Rough figures, taken from calculations and perturbed at random.

Note that the approximate r2SCAN with HSE06 band edges p-type Schottky barrier for Ho/InAs(100) (remark: this method failed a lab check: a barrier's change between two contacts on one III–V crystal; this method failed a lab check: a barrier's change between two nitrides or other such compounds on Si or Ge; 4f levels left out) is 0.8 eV.
At the approximate r2SCAN with HSE06 band edges level, the p-type Schottky barrier for AgZn on InGaP2(001) (remark: this method failed its lab check) is about 1.51 eV.
Based on approximate r2SCAN with HSE06 band edges, the p-type Schottky barrier for Sm/AlN(000-1) (remark: this method failed its lab check; 4f levels left out) is estimated at about 3.2 eV.
We report the approximate r2SCAN+rVV10 with HSE06 band edges p-type Schottky barrier for Os(0001)/ML SnO (remark: this method failed a lab check: a barrier's change between two contacts, against spectra) as about 2.31 eV.
Density functional theory with approximate r2SCAN with HSE06 band edges puts the p-type Schottky barrier for ScSi/InP(100) (remark: this method failed a lab check: a barrier's change between two contacts on one III–V crystal; this method failed a lab check: a barrier's change between two nitrides or other such compounds on Si or Ge) at 0.87 eV.
Based on approximate r2SCAN+rVV10 with HSE06 band edges, the p-type Schottky barrier for AuIn2(111)/ML Bi2Se3 (remark: this method failed a lab check: a barrier's change between two contacts, against spectra) is estimated at about 1.66 eV.
When trigonal PtSe2(0001) on top of layered LiNbO2(0001) (remark: this method failed a lab check: a barrier's change between two metals on one substrate) is treated with approximate r2SCAN+rVV10 with HSE06 band edges, the p-type Schottky barrier is about -0.14 eV.
Within approximate r2SCAN+rVV10 with HSE06 band edges, the p-type Schottky barrier for cubic YPt3(100) on top of orthorhombic MgB4(101) (remark: this method failed a lab check: a barrier's change between two metals on one substrate) comes to about -0.44 eV.
The approximate r2SCAN with HSE06 band edges prediction for the p-type Schottky barrier of crystalline Mo3TaN4 on amorphous ZrO2 (remark: a learned potential made the glass; doubtful) is 4.53 eV.
